Q: What does ML-r2SCAN+rVV10 give for Si$_{0.247}$C$_{0.753}$:H glass (23 at.% H, 2.412 g/cc) (remark: a learned potential made the glass)?
A: The E$_{form}$ is 0.30 eV/atom.

Task: estimate the ML-r2SCAN+rVV10 result for Si-Ca-La-O-N glass (cation ratio Si:Ca:La = 56:33:11, N/(N+O) = 0.44) (remark: a learned potential made the glass).
Answer: E$_{form}$ -2.38 eV/atom

Task: estimate the ML-r2SCAN+rVV10 result for amorphous Ta49Si33Al18 oxide (remark: a learned potential made the glass).
Answer: E$_{form}$ -3.01 eV/atom

Task: estimate the ML-r2SCAN+rVV10 result for amorphous Mo66B23P11 oxide (remark: a learned potential made the glass).
Answer: E$_{form}$ -2.29 eV/atom